Estimates for ideal, clean interfaces

With ML-r2SCAN+rVV10, we obtain for LaGa2(10-11)/silver indium selenide (110) (remark: this method failed a lab check: work of separation) a work of separation of 1.34 J/m².
With ML-r2SCAN+rVV10, we obtain for P42/nmc HfO2(100) on Fm-3m CaO(100) a work of separation of 1.92 J/m².
With ML-r2SCAN+rVV10, we obtain for I4/mmm In(001) on P63/mmc WS2(0001) (remark: this method failed a lab check: work of separation) a work of separation of 0.37 J/m².
Calculations on gold(001) deposited on C-ended Ti3AlC(111) (antiperovskite structure) with ML-r2SCAN+rVV10 (remark: this method has passed no lab check, and failed one on pairs that react) yield a work of separation of 3.01 J/m².